Calculated results with some random noise added

1. diamond cubic Si (space group Fd-3m), nearest-neighbor pair of Te substituting for Si and Au replacing a Si atom: approximate HSE06 binding energy of the pair in charge state 0 1.5 eV
2. HfO2 (space group Pca21), 1NN complex of substitutional La on the Hf site with La at a site normally held by Hf: approximate HSE06 binding energy in the neutral charge state 0.65 eV
3. wurtzite GaN (space group P63mc), P_N-S_N pair: approximate HSE06 binding energy (positive if they attract) (Fermi level at the valence band's top) -0.14 eV
4. 4H-SiC (space group P63mc), complex of a N atom occupying a C site and an extra, interstitial H atom: approximate HSE06 binding energy of the pair in charge state 0 0.61 eV
5. zinc-blende GaP, O_P-S_P complex: approximate HSE06 (remark: the host may rearrange around O_P–S_P(0)) binding energy for E_F pinned at mid-gap 0.47 eV
6. hexagonal La2O3 (space group P-3m1), Ge on La's site next to Hf on La's site: approximate HSE06 defect-pair binding energy for Ge_La(+1) + Hf_La(+1) → Ge_La–Hf_La(+2) 0.39 eV
7. alpha-Al2O3 (space group R-3c), F on O's site next to a vacancy of O: approximate HSE06 binding energy (positive if they attract) (F_O(-1) + v_O(0) → F_O–v_O(-1)) 0.92 eV
8. beta-Ga2O3 (space group C2/m), first-neighbour pair formed by Al at a site normally held by Ga and an interstitial Li atom: approximate HSE06 binding energy (positive if they attract) (Fermi level at mid-gap) 0.07 eV
9. baddeleyite (ZrO2), Sc_Zr-Ta_Zr pair: approximate HSE06 (remark: the host may rearrange around Sc_Zr(+1)) binding energy when E_F lies at the host's own trapped hole's level -0.07 eV
10. β-Si3N4, B-on-Si substitution next to a single N vacancy: approximate HSE06 binding energy (positive if they attract) (between neutral defects) 4.89 eV
11. SiGe, ordered as zinc blende (the real alloy is random), B replacing a Ge atom next to a B_Ge substitution: approximate HSE06 binding energy (positive if they attract) (Fermi level at the valence band's top) -0.93 eV
12. tetragonal rutile SnO2, F on O's site next to Zn on Sn's site: approximate HSE06 defect-pair binding energy for F_O(+1) + Zn_Sn(0) → F_O–Zn_Sn(+1) 0.76 eV
13. 2H-WSe2, N on Se's site next to Re on W's site: approximate HSE06 (remark: the donor level of Re_W is probably too deep) binding energy of the 0 complex 0.02 eV
14. α-quartz SiO2, nearest-neighbour pair of the Ga-on-Si substitution and an extra K atom between lattice sites: approximate HSE06 binding energy (positive if they attract) (Ga_Si(0) + K_i(+1) → Ga_Si–K_i(+1)) 0.52 eV
15. HfZrO4 (space group Pc), Ga on Hf's site next to W on Hf's site, an ordered alloy: approximate HSE06 (remark: some electrons of Ga_Hf–W_Hf(-4) may be the host's own; some electrons of W_Hf(-3) may be the host's own; a level of Ga_Hf–W_Hf may be missing) binding energy (positive if they attract) (Ga_Hf(-1) + W_Hf(-3) → Ga_Hf–W_Hf(-4)) -0.2 eV
16. anatase TiO2 (space group I41/amd), Al on the Ti site paired with an Y_Ti substitution: approximate HSE06 (remark: the host may rearrange around Al_Ti–Y_Ti(+1); a lower state of Al_Ti–Y_Ti(+1) may be missing; the host may rearrange around Al_Ti(+1); the host may rearrange around Y_Ti(+1)) binding energy (positive if they attract) (Fermi level at the host's own trapped hole's level) 0.69 eV